ML estimates for materials that may not exist (not first-principles results)

| crystal | method | Gibbs energy of GB segregation [eV] |
|---|---|---|
| tantalum in gold at 550 K | ML-r2SCAN | -0.16 |
| lithium in ruthenium at 650 K | ML-r2SCAN | -0.50 |
| iron in copper at 600 K | ML-r2SCAN | -0.15 |
| aluminum in gold at 850 K | ML-r2SCAN | -0.28 |
| hafnium in aluminum at 400 K | ML-r2SCAN | -0.35 |
| carbon in nickel at 600 K | ML-r2SCAN | -0.81 |
| tin in palladium at 750 K | ML-r2SCAN | -0.23 |
| boron in aluminum at 500 K | ML-r2SCAN | -0.84 |